Machine-learning estimates, not calculations

We ran ML-r2SCAN+rVV10 on CaWO4 (112) on top of RbLuO2 (10-14) and found that its work of separation is 0.85 J/m².
When cubic HfO2 (111) on top of Rb2TeCl6 (111) is calculated with ML-r2SCAN+rVV10, the work of separation is 0.37 J/m².
We ran ML-r2SCAN+rVV10 on Bi (01-12) on top of GdNbO4 (010) (remark: this method failed a lab check: work of separation) and found that its work of separation is 0.33 J/m².
When InP (111)A on top of hexagonal MoS2 (0001) is calculated with ML-r2SCAN+rVV10, the work of separation is 0.32 J/m².
We ran ML-r2SCAN+rVV10 on Ta3N5 (110) on top of GdTaO4 (001) and found that its work of separation is 1.43 J/m².
We ran ML-r2SCAN+rVV10 on AlSb (111)B on top of CsO (010) and found that its work of separation is 1.02 J/m².
We ran ML-r2SCAN+rVV10 on ThN (100) on top of BaAg5 (11-21) and found that its work of separation is 1.53 J/m².
We ran ML-r2SCAN+rVV10 on HfSi2 (001) on top of GaSe (0001) (P63/mmc) (remark: this method failed a lab check: work of separation) and found that its work of separation is 0.36 J/m².